Estimates for ideal, clean interfaces

tetragonal Nb5Si3(110) on top of tetragonal AgInSe2(110) | ML-predicted r2SCAN+rVV10 (remark: this method failed a lab check: work of separation) | interfacial work of separation 2.58 J m-2
orthorhombic CaZrO3(100) on top of tetragonal BiOCl(001) | ML-predicted r2SCAN+rVV10 | interfacial work of separation 0.44 J m-2
CuPd(110) bonded to thortveitite-type Sc2Si2O7(110) | ML-predicted r2SCAN+rVV10 (remark: this method failed a lab check: a work of adhesion's change between two substrates) | interfacial work of separation 0.96 J m-2
orthorhombic PtO2(010) on top of monoclinic Cu2GeSe3(010) | ML-predicted r2SCAN+rVV10 | interfacial work of separation 1.33 J m-2
cubic LaZn(110) on top of orthorhombic CaSc2O4(001) | ML-predicted r2SCAN+rVV10 (remark: this method failed a lab check: work of separation) | interfacial work of separation 1.42 J m-2
cubic TiN(100) on top of monoclinic GdNbO4(110) | ML-predicted r2SCAN+rVV10 (remark: this method failed a lab check: work of separation) | interfacial work of separation 1.23 J m-2
monoclinic TaAs2(20-1) on top of orthorhombic AuSn4(010) | ML-predicted r2SCAN+rVV10 | interfacial work of separation 0.99 J m-2
cubic TiN(100) on top of tetragonal XeF2(101) | ML-predicted r2SCAN+rVV10 (remark: this method failed a lab check: work of separation) | interfacial work of separation 3.45 J m-2
Pt3Sn(111) bonded to CuAl2-type Ta2B(101) | ML-predicted r2SCAN+rVV10 (remark: this method has passed no lab check, and failed one on pairs that react) | interfacial work of separation 4.37 J m-2
I41md NbAs(001) on Fddd TiGe2(111) | ML-predicted r2SCAN+rVV10 | interfacial work of separation 3.42 J m-2
R-3m Pt3Te4(0001) on P4/mbm Nb3Si2(110) | ML-predicted r2SCAN+rVV10 | interfacial work of separation 1.9 J m-2
Pnma PdGe(011) on Pnma Ni2Ge(100) | ML-predicted r2SCAN+rVV10 | interfacial work of separation 2.19 J m-2
tetragonal NbP(001) on top of cubic Cs(100) | ML-predicted r2SCAN+rVV10 | interfacial work of separation 0.77 J m-2
cubic ScSe(100) on top of cubic KHgF3(110) | ML-predicted r2SCAN+rVV10 (remark: this method failed a lab check: work of separation) | interfacial work of separation 3.06 J m-2
tetragonal SrNb4O6(001) on top of tetragonal CaHI(001) | ML-predicted r2SCAN+rVV10 (remark: this method failed a lab check: work of separation) | interfacial work of separation 0.66 J m-2
HfO2(010) (Pbca) on top of rhombohedral CsGeI3(11-20) | ML-predicted r2SCAN+rVV10 | interfacial work of separation 0.55 J m-2